Machine-learning estimates, not calculations

formula & symmetry & case & functional & result \\
\hline
Sc2O3 & Ia-3 & Ca(i) in charge state +2, bixbyite & ML-estimated r2SCAN & migration enthalpy 1.85 eV \\
α-Al2O3 & - & +1 state of diffusing Bi interstitials & ML-HSE06 & hopping barrier for long-range diffusion 1.72 eV \\
InGaZnO4 & P2/m & interstitial Sc atoms [+1], ordered crystalline & ML-predicted r2SCAN & energy barrier for diffusion (excluding formation) 1.03 eV \\
SnO & P4/nmm & mobile interstitial La, q = +3, tetragonal & estimated r2SCAN & long-range migration barrier 1.12 eV \\
HfO2 & - & interstitial Ti [+1], monoclinic & ML-HSE06 & migration enthalpy 2.85 eV \\
Si2N2O & - & mobile interstitial Cu in charge state +2, orthorhombic & ML-HSE06 & migration barrier 0.45 eV \\
ZnTe & F-43m & La atom at an interstitial site with charge +3, zinc-blende & surrogate r2SCAN & migration barrier 1.26 eV \\
CaF2 & Fm-3m & Ge interstitial carrying total charge -2, fluorite-type & ML-r2SCAN & migration barrier 1.01 eV \\